Estimated by a model fitted to DFT

Q: What does ML-estimated r²SCAN+rVV10 give for Fm-3m HfC(100) on Pn-3m Ag2O(100) (remark: this method failed a lab check: work of separation)?
A: The work of separation is 2.44 J/m².

Task: estimate the ML-estimated r²SCAN+rVV10 result for rhombohedral AgInO2(01-12)/cubic Li2AgSb(100).
Answer: work of separation 1.2 J/m²

Q: What does ML-estimated r²SCAN+rVV10 give for Sr(001) on top of LaScO3(001) (remark: this method failed a lab check: a work of adhesion's change between two substrates)?
A: The work of separation is 0.8 J/m².

Task: estimate the ML-estimated r²SCAN+rVV10 result for P-3m1 AgScSe2(0001) on I4/mmm K2MgH4(001).
Answer: work of separation 1.16 J/m²

Q: What does ML-estimated r²SCAN+rVV10 give for hexagonal Tc(0001)/tetragonal ZnF2(101) (remark: this method failed a lab check: work of separation)?
A: The work of separation is 1.29 J/m².

Task: estimate the ML-estimated r²SCAN+rVV10 result for cubic Mo3Ga(100)/cubic Y2Ti2O7(110) (remark: this method failed a lab check: work of separation).
Answer: work of separation 1.74 J/m²

Task: estimate the ML-estimated r²SCAN+rVV10 result for cubic RuAl(100)/orthorhombic LaRh(111).
Answer: work of separation 3.84 J/m²

Q: What does ML-estimated r²SCAN+rVV10 give for hexagonal HfB2(11-20)/tetragonal TaTe4(100)?
A: The work of separation is 1.44 J/m².